This document contains no calculations or measurements, only machine-learned estimates of what each named method would give. Some random noise has been added.

Evaluating the best-site segregation energy (interface minus semiconductor interior) for In on a host lattice site at the interface of Si(111) with an overlayer of TiB2 (remark: an idealized interface) with surrogate r²SCAN gives -1.6 eV.
Question: For a dopant-vacancy complex of composition S3GaV in diamond-cubic germanium, what is the vacancy-dopant cluster binding energy (amount by which the neutral cluster lies below all its isolated neutral parts) in surrogate HSE06? Answer: 6.6 eV.
At the surrogate HSE06 level, the E_bind for neutral pair from neutral constituents (positive if bound) for Cl on S's site next to interstitial Mo in 2H-MoS2 (P63/mmc) is about 0.31 eV.
Surrogate HSE06 | interstitial Al bound to a complex of one vacancy and four Ga on adjoining lattice sites in diamond cubic elemental silicon (remark: all defects neutral) | stepwise interstitial binding energy | about 2.8 eV
Note that the surrogate r²SCAN work of separation after relaxation for Os(0001) in contact with TiO2(100) (rutile structure) across an interface containing 7.4 atoms/nm² of F (remark: not checked against measurements) is 1.7 J m⁻².
As for TiN(001) on TaN(10-10) (tungsten carbide structure) with N at a coverage of 0.60 ML trapped beneath the film (remark: this method has passed no lab check, and failed one on pairs that react), the work of separation (relaxed, with the impurity staying on whichever surface gives the lower energy) with surrogate r²SCAN+rVV10 comes out at about 0.4 J m⁻².
In the surrogate r²SCAN+rVV10 description of a layer of W(110) on a substrate of Nb2O5(111) (B-type pentoxide structure) with C at an areal density of 9.9 nm^-2 sandwiched between them (remark: this method failed a lab check: a work of adhesion's change between two substrates), the impurity-modified work of separation is 1.0 J m⁻².
Checked the surrogate r²SCAN relaxed work of adhesion for Ta(110) on HfO2(001) (baddeleyite structure) with 10.7 F atoms per square nanometre between them (remark: not checked against measurements) and got 0.98 J m⁻².
Q: What is the surrogate HSE06 binding energy (positive if they attract) (between neutral defects) for palladium substituting for silicon next to vanadium substituting for silicon in zinc-blende Si0.5Ge0.5 (ordered alloy phase)? A: 1.45 eV.
This section concerns the In(101)-on-Al-terminated Ti2AlN(0001) (211 MAX structure) interface carrying Mg at 1 monolayer coverage (remark: this method has passed no lab check, and failed one on pairs that react), whose work of separation (relaxed separated slabs minus the joined interface, per unit area, with the impurity on its preferred side) in surrogate r²SCAN+rVV10 is about 1.50 J m⁻².
The short answer is that the surrogate HSE06 binding energy Eb (> 0 is attractive) for neutral pair from neutral constituents for an interstitial C atom neighboring a F interstitial in fluorite CaF2 is 4.0 eV.
The value we adopt for the surrogate r²SCAN+rVV10 relaxed work of separation (cost per unit area of detaching the film, with the impurity on the more favourable face) of a film of Pd(111) on HfO2(110) (polar orthorhombic hafnia structure) with 2.7e14 H atoms per square centimetre at the interface (remark: this method failed a lab check: a work of adhesion's change between two substrates) is 1.6 J m⁻².
Note that the surrogate r²SCAN+rVV10 relaxed work of separation for TiN(001)/MgTiO3(10-14) (ilmenite structure) with 0.12 ML of H between film and substrate (remark: this method failed a lab check: a work of adhesion's change between two substrates) is about 1.30 J m⁻².
Modelling a defect pair of Sb at the Te position and an interstitial vanadium atom in zinc-blende CdTe with surrogate HSE06, one finds that the complex binding energy for neutral pair from neutral constituents (energy released on pairing) is about 1.81 eV.
